A fitted model's guesses for real and hypothetical materials.

At the ML-r2SCAN with HSE06's shift level, a-Ta-Ba-O (cation ratio Ta:Ba = 69:31) (remark: a learned potential made the glass; this method failed a lab check) shows a predicted optical band gap (Tauc) of 4.98 eV.
According to ML-r2SCAN with HSE06's shift, amorphous Ge42S41Se17 (remark: a learned potential made the glass; this method failed a lab check) has a predicted optical band gap (Tauc) of 1.51 eV.
According to ML-r2SCAN with HSE06's shift, amorphous lead-silicon-antimony-selenium (33 at.% Pb, 39 at.% Si, 21 at.% Sb and 7 at.% Se) (remark: a learned potential made the glass; this method failed a lab check) has a predicted optical band gap (Tauc) of 0.57 eV.
At the ML-r2SCAN with HSE06's shift level, amorphous silicon-antimony-phosphorus (16 at.% Si, 5 at.% Sb and 79 at.% P) (remark: a learned potential made the glass; this method failed a lab check) shows a predicted optical band gap (Tauc) of 1.46 eV.
At the ML-r2SCAN with HSE06's shift level, a-Mg-P-La-O (cation ratio Mg:P:La = 60:34:6) (remark: a learned potential made the glass; this method failed a lab check) shows a predicted optical band gap (Tauc) of 6.46 eV.
According to ML-r2SCAN with HSE06's shift, a-Al-Sr-Nb-O (cation ratio Al:Sr:Nb = 71:15:14) (remark: a learned potential made the glass; this method failed a lab check) has a predicted optical band gap (Tauc) of 4.71 eV.
According to ML-r2SCAN with HSE06's shift, a-Si₂₅.₅P₇.₂O₆₃.₉N₃.₄ (remark: a learned potential made the glass; this method failed a lab check) has a predicted optical band gap (Tauc) of 7.15 eV.
According to ML-r2SCAN with HSE06's shift, amorphous indium-tin-silicon-selenium (14 at.% In, 6 at.% Sn, 27 at.% Si and 53 at.% Se) (remark: a learned potential made the glass; this method failed a lab check) has a predicted optical band gap (Tauc) of 1.58 eV.